Learned estimates of DFT results for known or invented materials:

Compound & Space group & Case & Functional & Remark & Result \\
\hline
Rb$_3$KTl$_2$Br$_6$ & C2/m & (510) slab & ML-r²SCAN+rVV10 & - & ionization potential 5.69 eV \\
cubic PbF$_2$(111)/orthorhombic ScAlN$_2$(010) [wurtzite (10-10)], lattice match 2 & - & - & ML-r²SCAN+rVV10 & this method failed a lab check & ideal work of separation 1.77 J m-2 \\
AlSb/In0.25Al0.75As0.625Sb0.375 on GaSb(001) & - & - & ML-HSE06 with spin–orbit coupling & this method failed a lab check & VBM of AlSb relative to In$_{0.25}$Al$_{0.75}$As$_{0.625}$Sb$_{0.375}$ 0.13 eV \\
In$_{0.125}$Al$_{0.6875}$Ga$_{0.1875}$N/In$_{0.0625}$Al$_{0.75}$Ga$_{0.1875}$N interface, (0001) orientation, at the in-plane lattice constant of GaN & - & - & ML-HSE06 with spin–orbit coupling & this method failed a lab check & CBM of In$_{0.0625}$Al$_{0.75}$Ga$_{0.1875}$N relative to In$_{0.125}$Al$_{0.6875}$Ga$_{0.1875}$N 0.30 eV \\
MgIn2SnN4 & I-42m & Mg migration by the vacancy mechanism, charge: 2, path: the easiest & ML-r²SCAN on a learned potential's paths & - & barrier height for migration 3.61 eV \\
BCoMo(210) surface & Pnma & - & an ML model of the study of adsorption in HSE06 (starting from r²SCAN's structures) & - & ΔE$_{ads}$(NH$_3$) at the HSE06 level -1.36 eV \\
SrZn2Ti2O7 & Imm2 & - & ML-r²SCAN & - & hole mass 2.12 m_e \\
ML WS$_2$/TiN(100) & - & - & ML-r²SCAN+rVV10 & - & W$_{ad}$ (unrelaxed) 0.66 J m-2 \\
(Ce,W)O$_x$-inserted amorphous SiO$_2$/HfO$_2$ (inserted cations: 50% Ce, 50% W) & - & - & ML-r²SCAN & a learned potential made the glass; this method failed a lab check; the HfO2 is largely crystalline & ΔV$_{th}$ -0.474 V \\
FeS$_6$Ti$_3$ & P6$_3$22 & neutral sulfur-site vacancy, S-rich & ML-r²SCAN & - & formation energy E$_f$ 3.05 eV \\
Al$_8$Ba$_3$Ga$_4$Zr$_3$ & P4/mmm & - & ML-r²SCAN & - & E$_f$ -0.41 eV per atom \\
Mg$_7$Sb$_2$Sn$_2$ & Fd$\bar{3}$m & - & ML-r²SCAN+rVV10 & - & G 25.6 GPa \\
Be$_2$F$_8$Zr & I4$_1$/acd & - & ML-r²SCAN & - & bulk modulus K 72 GPa \\
Ge$_2$HfO$_{12}$Tb$_4$ & Pmmn & - & ML-r²SCAN & - & Tr(κ$_L$)/3 of the isotopically pure material at room temperature (BTE, r2SCAN functional) 8.7 W/m·K \\
hexagonal Zr(0001)/cubic GaAs(111)B, lattice match 2 & - & - & ML-r²SCAN+rVV10 & this method failed a lab check & ideal work of separation 3.33 J m-2 \\
F$_{21}$Ga$_6$NaRb$_2$ & C2 & - & ML-HSE06 & - & high-frequency dielectric constant ε$_∞$ 2.04 \\
β-Al$_{0.5}$In$_{0.25}$Ga$_{1.25}$O$_3$/β-Ga$_{0.5}$Al$_{1.5}$O$_3$ interface, (001) orientation, at the in-plane lattice constant of β-Al$_{0.5}$In$_{0.5}$GaO$_3$ & - & - & an ML model of a dielectric-dependent hybrid with spin–orbit coupling & this method failed a lab check & VBM of β-Al$_{0.5}$In$_{0.25}$Ga$_{1.25}$O$_3$ relative to β-Al$_{1.5}$Ga$_{0.5}$O$_3$ 0.35 eV \\
Nowotny–Juza LiZnN(100)/cubic PbTe(100) interface & - & - & ML-r²SCAN+rVV10 with HSE06 band edges & - & VBM of LiZnN relative to PbTe -0.07 eV \\
Pd2B on In2AsP(001) & - & - & ML-r²SCAN with HSE06 band edges & this method failed a lab check & electron barrier height 0.02 eV \\
AlSe$_3$Sn & P2$_1$/m & - & ML-r²SCAN+rVV10 & without LO-TO splitting & highest phonon wavenumber at q = 0 (without LO–TO splitting) 363 1/cm \\
a-Ge$_{0.42}$As$_{0.25}$Se$_{0.25}$Si$_{0.08}$ & - & - & ML-r²SCAN+D3 & a learned potential made the glass & predicted gap without tail states 1.32 eV \\
CrW & Pmma & - & ML-r²SCAN & - & plasma frequency 5.13 eV \\
AlBMgO$_4$ & C2/m & - & ML-DD-r²SCANH with spin-orbit coupling & - & predicted band gap 9.04 eV \\
calcium indium sulfide (CaIn$_2$S$_4$) & Fddd & sulfur-site vacancy & ML-HSE06 & further charges may be stable & acceptor ionization energy (0/−1) 2.95 eV \\